Throughout this document, values are a machine-learned model's estimates of what the named functional would produce, not calculations or measurements. Some random noise has been added.

The ML-estimated DFT-HSE06 number for the binding energy of the complex for neutral defects (> 0 is attractive) of a pair made of an antimony atom occupying a sulfur lattice site and niobium in an interstitial position (Sb_S–Nb_i) in cubic ZnS is about 3.77 eV.
With the ML-estimated DFT-HSE06 functional, the pair binding energy (energy cost of separating the pair) for neutral defects for a nearest-neighbor Zr_i–N_i pair in diamond cubic Si works out to about 2.57 eV.
If ML-estimated DFT-HSE06 is used for H on O's site next to Nb on Ti's site in anatase TiO2 (I41/amd), the resulting binding energy for neutral defects (positive means attraction) is about 1.2 eV.
[ML-estimated DFT-HSE06] The binding energy (positive if bound) for neutral defects for the Pd–Cl complex (Pd_Zn–Clᵢ) in zinc-blende ZnS (F4̄3m) is 3.52 eV.
ML-estimated DFT-HSE06 binding energy (positive if they attract) (between neutral defects) for the zinc-boron pair (Zn_Cd–B_Cd) in zinc-blende CdTe: 0.4 eV.
With the ML-estimated DFT-HSE06 functional, the binding energy (energy released on pairing) for neutral pair from neutral constituents for the complex formed by interstitial O and a Sb substitutional on O (O_i–Sb_O) in bixbyite In2O3 works out to 2.3 eV.
As for the Sr(111)/N-terminated Ta2N(-12-11) junction incorporating 4.9e14 atoms/cm² of P (remark: this method has passed no lab check, and failed one on pairs that react), the relaxed separation work with ML-estimated r2SCAN+rVV10 comes out at about 1.92 J m-2.
For Ta(110) deposited over Cl at a coverage of 1 ML on MoSi-terminated Mo3Si(001) (remark: this method has passed no lab check, and failed one on pairs that react), we find the ML-estimated r2SCAN+rVV10 relaxed film-substrate work of separation to be 1.20 J m-2.
Next is Au(111) on NiGe(011) with 8.4 atoms/nm² of S trapped beneath the film (remark: this method has passed no lab check, and failed one on pairs that react), where ML-estimated r2SCAN+rVV10 puts the relaxed separation work at 0.66 J m-2.
The table lists the ML-estimated r2SCAN+rVV10 interfacial work of separation for the TiN(001)/V2C(110) boundary decorated with 4.6e14 atoms/cm² of Ti (remark: this method has passed no lab check, and failed one on pairs that react) as 2.7 J m-2.
For the relaxed film-substrate work of separation for a layer of Mo(110) on a substrate of CoSi(110) with Cl at an areal density of 8.6 nm^-2 sandwiched between them (remark: this method has passed no lab check, and failed one on pairs that react), the ML-estimated r2SCAN+rVV10 value is 0.4 J m-2.
When the a-La2O3/Si(001) heterointerface hosting interstitial Sc (remark: an idealized interface; a learned potential made the glass) is treated with ML-estimated DFT-r2SCAN, the bulk-to-interface transfer energy (dopant energy at the best interface site minus that in the semiconductor) is -1.2 eV.
The ML-estimated DFT-r2SCAN functional places the best-site segregation energy (interface minus semiconductor interior) for one C atom in an interstitial position at the boundary between Si(111) and a film of YSb (remark: an idealized interface) at -3.31 eV.
